formula	space group	case	method	remark	result
InPtPdBa<sub>6</sub>	P312, no. 149	-	ML-r2SCAN	-	estimated energy gap 0.00 eV
Cr(110) on Ta-terminated Ta<sub>2</sub>B(001)	-	-	ML-r²SCAN+rVV10	this method failed a lab check	work of interfacial separation per unit area 4.64 J/m2
KHCl2	Immm	-	ML-r²SCANh	-	ion-clamped dielectric constant 2.27
cubic Cu<sub>3</sub>TaSe<sub>4</sub>(100)/cubic ZnS(110) stack	-	-	ML-r²SCAN+rVV10	this method failed a lab check	interface separation energy 0.55 J/m2
Tl6As2TeSe3S4	P21/m	(011) surface	ML-r2SCAN	-	E<sub>vac</sub> − E<sub>VBM</sub> 4.90 eV
C<sub>18</sub>H<sub>32</sub>MnBr<sub>2</sub>O<sub>8</sub>P<sub>2</sub>(101)	P-1, no. 2	from the bulk band edges	ML-r²SCAN+rVV10	-	E<sub>vac</sub> − E<sub>VBM</sub> 4.72 eV
amorphous SiO2/HfO2 with an oxide layer of 50% Pm and 50% W	-	-	ML-r2SCAN	a learned potential made the glass; this method failed a lab check; the HfO2 is largely crystalline	threshold voltage shift -0.333 V
AlPt<sub>2</sub>Ca(001)	Pmmn, no. 59	-	ML-r2SCAN	-	vacuum work function 2.50 eV
Co<sub>2</sub>O<sub>5</sub>S	P-42<sub>1</sub>c, no. 114	N incorporated on the O sublattice, under the most favorable growth conditions for the defect	ML-r²SCAN with HSE06 band edges	further charges may be stable	ΔH<sub>f</sub> (E<sub>F</sub> = E<sub>VBM</sub> + E<sub>g</sub>/2) 2.56 eV
AlSc<sub>3</sub>(112)	I4/mcm, no. 140	-	ML-BEEF-vdW, on RPBE's structures	-	BEEF-vdW hydrogen adsorption energy E<sub>ads</sub> -1.08 eV
magnesium tantalate	P321, no. 150	-	ML-r2SCAN	-	hole effective mass m<sub>p</sub>* 3.3 m0
amorphous Ge75Ba10Ti10Bi5 oxide	-	-	ML-r²SCAN+rVV10	a learned potential made the glass	E<sub>form</sub> -2.00 eV atom⁻¹
junction between In<sub>0.5625</sub>Al<sub>0.1875</sub>Ga<sub>0.25</sub>As<sub>0.625</sub>P<sub>0.375</sub> and Ga<sub>0.3125</sub>In<sub>0.6875</sub>P, (001) orientation, at the in-plane lattice constant of AlP	-	-	ML-HSE06 with spin–orbit coupling	this method failed a lab check	barrier height for electrons going from In<sub>0.5625</sub>Al<sub>0.1875</sub>Ga<sub>0.25</sub>As<sub>0.625</sub>P<sub>0.375</sub> to In<sub>0.6875</sub>Ga<sub>0.3125</sub>P 0.06 eV
Sc13Ti3ZnN16	Amm2	neutral N vacancy, N-rich	ML-r²SCAN+rVV10	-	energy of formation 3.61 eV
P63/mmc Ti2AlN(0001) on F-43m HfPdSn(110)	-	-	ML-r²SCAN+rVV10 with HSE06 band edges	this method failed a lab check	φ<sub>Bn</sub> 0.20 eV
amorphous Si54Y37Ti9 oxynitride with 34% N	-	-	an ML model of a learned potential	-	volumetric mass density 3.82 g/cm³